AgCdVO4 (Cmcm), (010) surface plane
functional: ML-r²SCAN+U
ionisation energy: 6.76 eV

Zn2InNbN4 (Pmn21), (010) surface plane
functional: ML-r²SCAN+rVV10
ionisation energy: 5.75 eV

Ca2BrClF2 (P4mm), (110) surface plane
functional: ML-DFT (r2SCAN)
ionisation energy: 7.04 eV

NaZn2GaS4 (I-42m), (101) surface plane
functional: ML-r²SCAN+rVV10
ionisation energy: 5.68 eV

Si(TeO3)2 (P42/m), (100) surface plane
functional: ML-r²SCAN+rVV10
ionisation energy: 7.39 eV

rubidium strontium phosphate (Pnma), (001) surface plane
functional: ML-DFT (r2SCAN)
ionisation energy: 4.58 eV

ZnIn2Sb2I2 (Pmn21), (010) surface plane
functional: ML-r²SCAN+rVV10
ionisation energy: 5.52 eV

Li2EuSiSe4 (Pc), (010) surface plane
functional: ML-DFT (r2SCAN)
ionisation energy: 3.51 eV

K4Cu2Te2S (P-1), (100) surface plane
functional: ML-r²SCAN+rVV10
ionisation energy: 2.94 eV

Ca3ZnCoO6 (Cc), (111) surface
functional: ML-r²SCAN+U
ionisation energy: 4.68 eV

SeTeO6 (R-3), (10-11) surface
functional: ML-DFT (r2SCAN)
ionisation energy: 7.47 eV

germanium selenide (Cmc21), (021) surface plane
functional: ML-DFT (r2SCAN)
ionisation energy: 5.04 eV

Gd3VO7 (C2221), (221) surface
functional: ML-DFT (r2SCAN)
ionisation energy: 5.97 eV

calcium telluride (P-3m1), (0001) surface plane
functional: ML-r²SCAN+rVV10
ionisation energy: 5.61 eV

K3Cr(PO4)2 (C2/m), (100) surface plane
functional: ML-r²SCAN+U+rVV10
ionisation energy: 4.26 eV

ZnSnF4 (Pnna), (010) surface plane
functional: ML-DFT (r2SCAN)
ionisation energy: 5.78 eV

Na3LaN2 (P-3m1), (10-12) surface plane
functional: ML-DFT (r2SCAN)
ionisation energy: 2.21 eV

Rb2GaP2 (Cmcm), (010) surface
functional: ML-r²SCAN+rVV10
ionisation energy: 1.93 eV

BaCO3·H2O (Ama2), (120) surface plane
functional: ML-DFT (r2SCAN)
ionisation energy: 5.75 eV

NaAc2NbO6 (C2/m), (001) surface plane
functional: ML-DFT (r2SCAN)
ionisation energy: 4.30 eV

Rb2B2Te7 (C2/c), (11-1) surface plane
functional: ML-DFT (r2SCAN)
ionisation energy: 4.53 eV

CaGd2BeAl2Si2O12 (I41/acd), (001) surface plane
functional: ML-DFT (r2SCAN)
ionisation energy: 5.81 eV

PtSe2 (P-3m1), (0001) surface
functional: ML-r²SCAN+rVV10
ionisation energy: 5.32 eV

Cs6PtGa4S10 (P-1), (011) surface plane
functional: ML-r²SCAN+rVV10
ionisation energy: 3.73 eV

LiCu3S2 (Ibam), (010) surface plane
functional: ML-r²SCAN+rVV10
ionisation energy: 4.97 eV

SrMn2O3 (Imm2), (100) surface plane
functional: ML-DFT (r2SCAN)
ionisation energy: 3.25 eV

calcium scandate (P4122), (110) surface plane
functional: ML-DFT (r2SCAN)
ionisation energy: 5.28 eV

Cu3Y2O6 (Cmmm), (021) surface plane
functional: ML-r²SCAN+U+rVV10
ionisation energy: 5.48 eV

K4CoIr3S8 (R-3m), (01-18) surface plane
functional: ML-r²SCAN+rVV10
ionisation energy: 3.67 eV

NdSmGa5Rh5O18 (Cmcm), (100) surface plane
functional: ML-DFT (r2SCAN)
remark: 4f levels left out
ionisation energy: 4.71 eV

Sr2Y2O5 (P-3m1), (0001) surface plane
functional: ML-DFT (r2SCAN)
ionisation energy: 6.19 eV

Ba2Ge3Si (Pnma), (010) surface plane
functional: ML-r²SCAN+rVV10
ionisation energy: 3.33 eV